Surrogate-model predictions

Crystal; Method; Remark; Result
Na(110) in contact with CdF2(111); estimated r2SCAN+rVV10; this method failed a lab check: a work of adhesion's change between two substrates; reversible work per unit area to separate the interface into two free surfaces 2.2 J m-2
trigonal Ce2N2Se(01-11)/orthorhombic YF3(111) interface; estimated r2SCAN+rVV10; -; work per unit area to separate the interface into two free surfaces 1.2 J m-2